crystal, symmetry, case, method, remark, result
"interface of InxGa1−xAs (x = 0.125) with InxGa1−xAs (x = 0.5), (001) orientation, at the in-plane lattice constant of InP", -, -, ML-HSE06+SOC, this method failed a lab check, valence band offset (first layer relative to the second layer) 0.13 eV
CaGa2As2, R-3m, O on the As site, ML-DFT-HSE06, further charges may be stable, (1+/0) CTL above the VBM 0.01 eV
Al9Sb8N, P1, -, "ML-PBEsol+U, on the structure from r2SCAN", -, electronic dielectric constant 11.7
Nb3Pt4, P63/m, (0001) surface, ML-DFT-r2SCAN, -, surface formation energy 2.09 J/m^2
niobium in molybdenum at 750 K, -, -, ML-DFT-r2SCAN, -, ΔG_seg (bulk → GB) -0.11 eV
Cs2Se3(110) with a GaSb(110) overlayer, -, -, ML-r2SCAN+rVV10 with HSE06 band edges, -, valence band offset (film relative to the substrate) 0.82 eV
bilayer CaHI, -, -, ML-r2SCAN+rVV10, this method failed a lab check, W_sep 0.229 J/m^2
KBi(SO4)2, R32, "(K_Bi + Bi_K) defect complex, charge: 0", ML-DFT-r2SCAN, -, formation energy of a pair of neighbouring anti-site defects 1.14 eV
KTi3Mn3O12, P2/m, -, ML-DFT-r2SCAN, -, enthalpy of formation -2.62 eV per atom
Cu17Sn2, R-3m, (01-12) surface, ML-DFT-r2SCAN, -, electron work function 4.54 eV
"glassy TiAlNaGaOxNy (Ti:Al:Na:Ga = 59:22:14:5, O:N = 78:22)", -, -, ML-r2SCAN+rVV10, a learned potential made the glass, Young's modulus E 127 GPa
GeTe15O32, Cm, -, ML-DFT-r2SCAN, -, optical dielectric constant calculated with r2SCAN 4.75
TaRh3/Si(001) stack, -, -, ML-r2SCAN with HSE06 band edges, this method failed a lab check, n-type Schottky barrier height 0.60 eV
"interface of In0.5Ga0.5As0.0625Sb0.9375 with InP, (001) orientation, at the in-plane lattice constant of GaSb", -, -, ML-HSE06+SOC, this method failed a lab check, conduction band offset (second layer relative to the first layer) -0.26 eV
bilayer of SnBi2Se4, -, -, ML-r2SCAN+rVV10, this method failed a lab check, W_sep 0.297 J/m^2
CsScV9Pb15O38, Pc, -, ML-DFT-r2SCAN, -, shear modulus 23.1 GPa
Sc8Ge8IrRh7, P-62m, (10-10) surface, an ML model of the study of adsorption in HSE06+D4 (starting from r2SCAN's structures), -, S adsorption energy (HSE06+D4) -2.93 eV
K2AuAsO4, Pmn21, -, ML-DFT-r2SCAN, -, electron effective mass m* 0.82 m_e
"glassy AlSiOxNy (Al:Si = 68:32, O:N = 84:16)", -, -, ML-r2SCAN+rVV10, a learned potential made the glass, Young's modulus E 146 GPa
Li(110)–CaZrO3(001) interface, -, -, ML-r2SCAN+rVV10 with HSE06 band edges, -, n-type Schottky barrier height 0.73 eV
K3La2Zn18As3P12, R-3m, "K vacancy diffusion, ion charge: 1, path: the easiest", ML-HSE06 on a learned potential's paths, -, activation barrier for hopping 0.95 eV
Cu2HgSnS4, Pmn21, Hg antisite on the Cu site, ML-DFT-HSE06, further charges may be stable, (1+/0) CTL above the VBM 0.74 eV
Li6ThZr2N6, P-31m, "neutral N vacancy, N-rich", ML-DFT-r2SCAN, -, defect formation enthalpy ΔH_f 4.38 eV
CsNbSBr4, P1, -, ML-r2SCAN+rVV10, without LO-TO splitting, maximum zone-center phonon frequency (no LO-TO splitting) 448 cm^-1